Within ML-r²SCAN, LiP4N7 in Pnma, no. 62 is found to have an energy separation between the two highest valence bands of 0.001 eV. Within ML-r²SCAN, Ni3Sb2S3 in R-3, no. 148 is found to have an energy separation between the two highest valence bands of 0.263 eV. Fr5Br4H in Immm, no. 71 was studied in ML-r2SCAN+rVV10, where its energy separation between the two highest valence bands equals 1.456 eV. Within ML-r2SCAN+rVV10, CAu5N5O6CaS in P-1, no. 2 is found to have an energy separation between the two highest valence bands of 0.279 eV. S21H17ClFSe3O2 in P1, no. 1 was studied in ML-r2SCAN+rVV10, where its energy separation between the two highest valence bands equals 0.187 eV. phosphorus tribromide in Pnma, no. 62 was studied in ML-r2SCAN+rVV10, where its energy separation between the two highest valence bands equals 0.000 eV. Nd4B4O11F2 in C2/c, no. 15 was studied in ML-r²SCAN, where its energy separation between the two highest valence bands equals 0.000 eV. Cs2Se2O7 in C2/c, no. 15 was studied in ML-r²SCAN, where its energy separation between the two highest valence bands equals 0.000 eV.